Machine-learning estimates, not calculations

Crystal & Space group & Case & Functional & Remark & Result \\
\hline
α-calcium fluoride & - & defect pair of a lithium dopant on a calcium site and nickel at an interstitial site & estimated hybrid DFT (HSE06) & - & binding energy (positive if they attract) (Li_Ca(-1) + Ni_i(-1) → Li_Ca–Ni_i(-2)) -0.03 eV \\
wurtzite GaN & P63mc & Li on Ga's site next to Te on N's site & ML-predicted hybrid DFT (HSE06) & - & binding energy (positive if they attract) (Li_Ga(-2) + Te_N(+1) → Li_Ga–Te_N(-1)) 2.06 eV \\
2H-tungsten diselenide & - & defect pair of a carbon dopant on a selenium site and a lanthanum dopant on a tungsten site & ML-hybrid DFT (HSE06) & shallow levels aren't counted & transition level above valence band (+1/0) 0.21 eV \\
monoclinic IGZO & #10 & defect pair of a silicon dopant on a gallium site and an indium monovacancy, an ordered alloy & surrogate hybrid DFT (HSE06) & shallow levels aren't counted & transition level below conduction band (+2/+1) 2.95 eV \\
cubic yttrium oxide & #206 & defect pair of a titanium dopant on an yttrium site and hydrogen at an interstitial site & ML-hybrid DFT (HSE06) & - & binding energy (positive if they attract) (Ti_Y(-1) + H_i(-1) → Ti_Y–H_i(-2)) -0.21 eV \\
Ge & Fd-3m & Ta migration by the interstitial mechanism, diamond-cubic, charge -1 & estimated DFT (r2SCAN) & - & migration barrier 1.5 eV \\
wurtzite aluminum nitride & - & defect pair of manganese at an interstitial site and vanadium at an interstitial site & estimated hybrid DFT (HSE06) & - & binding energy (positive if they attract) (Fermi level at mid-gap) 0.71 eV \\
ferroelectric orthorhombic hafnium oxide & - & defect pair of a tungsten dopant on a hafnium site and a hafnium monovacancy & estimated hybrid DFT (HSE06) & shallow levels aren't counted & transition level above valence band (+1/0) 1.54 eV \\